Machine-learning estimates (not simulated directly)

Q: What does ML-r²SCAN+D4 give for monoclinic LiB2HC8N8 [C2]?
A: The shear modulus is 5.6 GPa.

Q: What does ML-r²SCAN+rVV10 give for Sc2Sn2HgAs3P [R-3m]?
A: The shear modulus is 27.9 GPa.

Q: What does ML-r²SCAN+U give for orthorhombic Na2BeO3 [Cmcm]?
A: The shear modulus is 33.7 GPa.

Task: estimate the ML-r2SCAN meta-GGA result for HfZrPt2Sn2 [Pm].
Answer: shear modulus 70 GPa

Task: estimate the ML-r2SCAN meta-GGA result for ScTaS4 [P-421m].
Answer: shear modulus 29.1 GPa

Q: What does ML-r²SCAN+rVV10 give for trigonal Sn2Se3 [P-31m]?
A: The shear modulus is 15.2 GPa.

Q: What does ML-r2SCAN meta-GGA give for tetragonal Ge5TcO12 [P-42m]?
A: The shear modulus is 127 GPa.

Q: What does ML-r2SCAN meta-GGA give for NaBaB9O15 [R3c]?
A: The shear modulus is 20.6 GPa.

Q: What does ML-r2SCAN meta-GGA give for Cs2LaS2 [R-3m]?
A: The shear modulus is 8.1 GPa.

Task: estimate the ML-r2SCAN meta-GGA result for triclinic TiMn4Co2Ge4Rh2W3 [P-1].
Answer: shear modulus 87 GPa

Q: What does ML-r2SCAN meta-GGA give for cubic Y2AuCu [Fm-3m]?
A: The shear modulus is 34.7 GPa.

Q: What does ML-r2SCAN meta-GGA give for Hf3W [Cmmm]?
A: The shear modulus is 53 GPa.

Q: What does ML-r2SCAN meta-GGA give for TmAu3 [I4/mmm]?
A: The shear modulus is 30.3 GPa.

Task: estimate the ML-r2SCAN meta-GGA result for trigonal SrCaNd2Ru4 [P3m1].
Answer: shear modulus 20.3 GPa

Q: What does ML-r2SCAN meta-GGA give for cubic HfFe2Al [Fm-3m]?
A: The shear modulus is 60 GPa.

Q: What does ML-r2SCAN meta-GGA give for V4WRu [P-6m2]?
A: The shear modulus is 98 GPa.

Q: What does ML-r2SCAN meta-GGA give for orthorhombic Na2Li2B2O5 [Cmcm]?
A: The shear modulus is 32.3 GPa.

Task: estimate the ML-r²SCAN+U result for orthorhombic ZnCo3Fe8Te16 [Cmcm].
Answer: shear modulus 18.6 GPa

Task: estimate the ML-r2SCAN meta-GGA result for tetragonal PtCuIn4 [P4/mmm].
Answer: shear modulus 33.8 GPa

Task: estimate the ML-r²SCAN+U result for rhombohedral Ta2V5AsRu2O16 [R-3].
Answer: shear modulus 96 GPa

Q: What does ML-r²SCAN+rVV10 give for orthorhombic NiSnTe3 [Pnma]?
A: The shear modulus is 16.0 GPa.

Q: What does ML-DFT (PBEsol) give for trigonal Ta2Be3 [P-3m1]?
A: The shear modulus is 101 GPa.

Task: estimate the ML-DFT (PBEsol) result for hexagonal Sc2Ti3C4 [P-6m2].
Answer: shear modulus 108 GPa

Task: estimate the ML-r²SCAN+rVV10 result for trigonal RbYTe2 [P-3m1].
Answer: shear modulus 19.6 GPa

Task: estimate the ML-r2SCAN meta-GGA result for monoclinic Li2MgSiTe3Se [Pc].
Answer: shear modulus 12.1 GPa

Q: What does ML-r²SCAN+rVV10 give for BeCdSi2As4 [I-4]?
A: The shear modulus is 45.6 GPa.

Q: What does ML-r2SCAN meta-GGA give for In4Hf3O12 [P1]?
A: The shear modulus is 69 GPa.

Q: What does ML-r2SCAN meta-GGA give for tetragonal Sr14Nb7Zn7Ga14Au [P-42m]?
A: The shear modulus is 26.0 GPa.

Task: estimate the ML-r2SCAN meta-GGA result for triclinic Sr5Ga3Si4Pt3 [P1].
Answer: shear modulus 34.8 GPa

Q: What does ML-r²SCAN+rVV10 give for monoclinic BiSrSe2Br [C2/m]?
A: The shear modulus is 14.7 GPa.

Q: What does ML-r2SCAN meta-GGA give for hexagonal Sc6AuSe2 [P-62m]?
A: The shear modulus is 43.2 GPa.

Task: estimate the ML-r²SCAN+U+rVV10 result for trigonal AlZrCl6 [P-31m].
Answer: shear modulus 8.8 GPa